Machine-learning estimates, not calculations

Nb2O5(100) (C2/c) on top of CaCl2(110) (Pnnm) by ML-predicted r2SCAN+rVV10 → work of separation W_sep 0.6 J/m^2
P21/m ZrTe3(001) on P4/nmm NaMgAs(001) by ML-predicted r2SCAN+rVV10 (remark: this method failed a lab check: work of separation) → work of separation W_sep 0.4 J/m^2
TmIn3(100) (Pm-3m) on top of BP(111)A (F-43m) by ML-predicted r2SCAN+rVV10 (remark: this method failed a lab check: work of separation) → work of separation W_sep 2.3 J/m^2
Hf(0001) (P63/mmc) on top of TlBiTe2(01-12) (R-3m) by ML-predicted r2SCAN+rVV10 (remark: this method failed a lab check: work of separation) → work of separation W_sep 2.2 J/m^2
Fm-3m Ir(110) on P63/mmc Os(0001) by ML-predicted r2SCAN+rVV10 → work of separation W_sep 5.6 J/m^2
SrS2(112) (I4/mcm) on top of LiF(100) (Fm-3m) by ML-predicted r2SCAN+rVV10 → work of separation W_sep 0.5 J/m^2
YSi(111) (Cmcm) on top of Ni2Si(100) (Pnma) by ML-predicted r2SCAN+rVV10 → work of separation W_sep 3.2 J/m^2
Pnma PdSi(011) on P212121 BaGeO3(001) by ML-predicted r2SCAN+rVV10 (remark: this method failed a lab check: work of separation) → work of separation W_sep 1.3 J/m^2
ScRh3(100) (Pm-3m) on top of Be(0001) (P63/mmc) by ML-predicted r2SCAN+rVV10 → work of separation W_sep 4.9 J/m^2
NdGa2(10-12) (P6/mmm) on top of TaB2(10-11) (P6/mmm) by ML-predicted r2SCAN+rVV10 → work of separation W_sep 2.3 J/m^2
ZrH2(101) (I4/mmm) on top of CaNb2O6(100) (Pbcn) by ML-predicted r2SCAN+rVV10 (remark: this method failed a lab check: work of separation) → work of separation W_sep 0.4 J/m^2
Rb2Se3(110) (Cmc21) on top of Er2O2Se(0001) (P-3m1) by ML-predicted r2SCAN+rVV10 → work of separation W_sep 0.4 J/m^2
C(0001) (P63/mmc) on top of Ta(110) (Im-3m) by ML-predicted r2SCAN+rVV10 → work of separation W_sep 1.3 J/m^2
HoTe(100) (Fm-3m) on top of CaNb2O4(100) (Pbcm) by ML-predicted r2SCAN+rVV10 (remark: this method failed a lab check: work of separation) → work of separation W_sep 1.1 J/m^2
Fm-3m TbAs(100) on R-3m LiRhO2(10-14) by ML-predicted r2SCAN+rVV10 (remark: this method failed a lab check: work of separation) → work of separation W_sep 1.9 J/m^2
Nb2AlC(0001) (P63/mmc) on top of Nb5B6(010) (Cmmm) by ML-predicted r2SCAN+rVV10 → work of separation W_sep 4.6 J/m^2
LaRh2(100) (Fd-3m) on top of MgIn2S4(100) (Fd-3m) by ML-predicted r2SCAN+rVV10 (remark: this method failed a lab check: work of separation) → work of separation W_sep 2.7 J/m^2
Fm-3m Co2MnSi(110) on Pm-3m MgPd(110) by ML-predicted r2SCAN+rVV10 → work of separation W_sep 3.1 J/m^2
Cu6Sn5(110) (C2/c) on top of Cu3Ge(001) (Pmmn) by ML-predicted r2SCAN+rVV10 → work of separation W_sep 2.1 J/m^2
P63/mmc PtSb(10-10) on P-4m2 InGaAs2(001) [zincblende (100)] by ML-predicted r2SCAN+rVV10 (remark: this method failed a lab check: work of separation) → work of separation W_sep 0.7 J/m^2
Im-3 IrP3(100) on I41/a BaMoO4(001) by ML-predicted r2SCAN+rVV10 → work of separation W_sep 0.6 J/m^2
Tl(0001) (P63/mmc) on top of Re(10-10) (P63/mmc) by ML-predicted r2SCAN+rVV10 → work of separation W_sep 2.2 J/m^2
P63/mmc Ru(10-10) on P4/nmm BiOF(001) by ML-predicted r2SCAN+rVV10 (remark: this method failed a lab check: work of separation) → work of separation W_sep 1 J/m^2
HfSiO4(110) (I41/amd) on top of Al4CO4(010) (Cmc21) by ML-predicted r2SCAN+rVV10 → work of separation W_sep 1.4 J/m^2
Ti2O(0001) (P-3m1) on top of Ti3AlN(111) (Pm-3m) by ML-predicted r2SCAN+rVV10 → work of separation W_sep 5.2 J/m^2
Pmmn Cu3Sn(001) on P-3m1 MgI2(0001) by ML-predicted r2SCAN+rVV10 (remark: this method failed a lab check: work of separation) → work of separation W_sep 0.2 J/m^2
Nb3B4(001) (Immm) on top of Bi4Se3(0001) (R-3m) by ML-predicted r2SCAN+rVV10 → work of separation W_sep 2.5 J/m^2
Fdd2 Y3Ge5(011) on Fm-3m AgBr(100) by ML-predicted r2SCAN+rVV10 (remark: this method failed a lab check: work of separation) → work of separation W_sep 1.1 J/m^2
LaSn3(100) (Pm-3m) on top of Ta4N5(001) (I4/m) by ML-predicted r2SCAN+rVV10 → work of separation W_sep 2 J/m^2
Pnma MoGe2(001) on Fm-3m TbTe(100) by ML-predicted r2SCAN+rVV10 → work of separation W_sep 1.7 J/m^2
TiTc(100) (Pm-3m) on top of K3Bi(10-11) (P63/mmc) by ML-predicted r2SCAN+rVV10 (remark: this method failed a lab check: work of separation) → work of separation W_sep 1.3 J/m^2
NbTe4(110) (P4/mcc) on top of AgScSe2(10-10) (P-3m1) by ML-predicted r2SCAN+rVV10 (remark: this method failed a lab check: work of separation) → work of separation W_sep 0.3 J/m^2